Estimates for ideal, clean interfaces

Mo(110) (Im-3m) on top of BaCu4S3(021) (Cmcm) by ML-r²SCAN+rVV10 (remark: this method failed a lab check: work of separation) -> separation work 2.71 J m-2
TaB(111) (Cmcm) on top of IrGe(011) (Pnma) by ML-r²SCAN+rVV10 -> separation work 3.72 J m-2
TiSi2(010) (Cmcm) on top of PrHg(111) (Pm-3m) by ML-r²SCAN+rVV10 -> separation work 2.37 J m-2
YSi2(10-11) (P6/mmm) on top of SrS(100) (Fm-3m) by ML-r²SCAN+rVV10 (remark: this method failed a lab check: work of separation) -> separation work 0.5 J m-2
VIr3(111) (Pm-3m) on top of Ir(110) (Fm-3m) by ML-r²SCAN+rVV10 -> separation work 5.23 J m-2
MoC(10-10) (P-6m2) on top of Rb2PtS2(011) (Immm) by ML-r²SCAN+rVV10 (remark: this method failed a lab check: work of separation) -> separation work 0.65 J m-2
Y-terminated YB2(0001)–Pd(001) interface by ML-r²SCAN+rVV10 (remark: this method has passed no lab check, and failed one on pairs that react) -> ideal work of separation (W_sep) 4.55 J m-2
PtGe(001) (Pnma) on top of La2O3(01-11) (P-3m1) by ML-r²SCAN+rVV10 (remark: this method failed a lab check: work of separation) -> separation work 1.11 J m-2
P4/nmm HfSiS(001) on Im-3m Cr(100) by ML-r²SCAN+rVV10 -> separation work 1.44 J m-2
Pnma Ni2Si(001) on P2/c GdTaO4(001) by ML-r²SCAN+rVV10 (remark: this method failed a lab check: work of separation) -> separation work 1.59 J m-2
V3Sn(111) (Pm-3n) on top of Pt2Si(101) (I4/mmm) by ML-r²SCAN+rVV10 -> separation work 4.21 J m-2
PtGeSe(010) (Pca21) on top of SrTiO3(100) (Pm-3m) by ML-r²SCAN+rVV10 -> separation work 0.58 J m-2
InGa3N4(010) (Cm) [wurtzite (11-20)] on top of RbErO2(0001) (R-3m) by ML-r²SCAN+rVV10 -> separation work 0.47 J m-2
Fm-3m Yb(111) on Cmcm FeAl6(001) by ML-r²SCAN+rVV10 -> separation work 2.22 J m-2
F-43m NiMnSb(111) on Pm-3m NiAl(110) by ML-r²SCAN+rVV10 -> separation work 2.89 J m-2
MoP(10-10) (P-6m2) on top of La2SiO5(100) (P21/c) by ML-r²SCAN+rVV10 (remark: this method failed a lab check: work of separation) -> separation work 0.98 J m-2
MgTe2(110) (Pa-3) on top of Rb2PtCl6(110) (Fm-3m) by ML-r²SCAN+rVV10 -> separation work 0.28 J m-2
Pm-3m Ba3SnO(100) on Fm-3m SrO(100) by ML-r²SCAN+rVV10 (remark: this method failed a lab check: work of separation) -> separation work 0.69 J m-2
CaTi2O4(010) (Cmcm) on top of Si(111) (Fd-3m) by ML-r²SCAN+rVV10 (remark: this method failed a lab check: work of separation) -> separation work 2.15 J m-2
Co2MnGe(110) (Fm-3m) on top of PrHg(100) (Pm-3m) by ML-r²SCAN+rVV10 -> separation work 3.1 J m-2
RbHoS2(0001) (R-3m) on top of K2HgO2(110) (I4/mmm) by ML-r²SCAN+rVV10 -> separation work 0.25 J m-2
YB6(110) (Pm-3m) on top of ZrS2(0001) (P-3m1) by ML-r²SCAN+rVV10 (remark: this method failed a lab check: work of separation) -> separation work 1.11 J m-2
Fm-3m TiN(100) on Fm-3m NaBr(100) by ML-r²SCAN+rVV10 (remark: this method failed a lab check: work of separation) -> separation work 0.42 J m-2
Fd-3m LaRh2(110) on P63mc GaN(11-20) by ML-r²SCAN+rVV10 (remark: this method failed a lab check: work of separation) -> separation work 2.26 J m-2